Surrogate-model predictions

Formula & Functional & Remark & Work of separation [J/m²] \\
\hline
R-3c ScBO3(10-11) on P42/n Ag4SiO4(110) & ML-estimated r²SCAN+rVV10 & - & 1.26 \\
NbTe$_2$ (10$\bar{1}$) [C2/m] with a HfN (100) [Fm$\bar{3}$m] overlayer & ML-estimated r²SCAN+rVV10 & - & 0.96 \\
YBO$_3$ (100) [Cmcm] with a ZrSiO$_4$ (100) [I4$_1$/amd] overlayer & ML-estimated r²SCAN+rVV10 & - & 0.97 \\
CdGeAs$_2$ (110) [I$\bar{4}$2d] with a TaAs$_2$ (20$\bar{1}$) [C2/m] overlayer & ML-estimated r²SCAN+rVV10 & this method failed a lab check: work of separation & 1.29 \\
InP (110) [F$\bar{4}$3m] with a Mo$_3$Te$_4$ (01$\bar{1}$2) [R$\bar{3}$] overlayer & ML-estimated r²SCAN+rVV10 & this method failed a lab check: work of separation & 0.52 \\
V$_2$C (110) [Pbcn] with a Nb$_3$Sn (100) [Pm$\bar{3}$n] overlayer & ML-estimated r²SCAN+rVV10 & - & 4.33 \\
Fm-3m Pt(111) on Pm-3n Mo3Ge(110) & ML-estimated r²SCAN+rVV10 & - & 5.47 \\
Ge$_2$Sb$_2$Te$_5$ (0001) [P$\bar{3}$m1] with a CoSi$_2$ (111) [Fm$\bar{3}$m] overlayer & ML-estimated r²SCAN+rVV10 & this method failed a lab check: work of separation & 0.54 \\